ML estimates for known or invented materials:

ML-r2SCAN run on Ir1 Os1 Re2 in Pmm2 finished: size of the spin polarisation at Fermi level = 3.0 %
ML-PBEsol run on C4 Ca1 Fe4 in P4/m finished: size of the spin polarisation at Fermi level = 1.6 %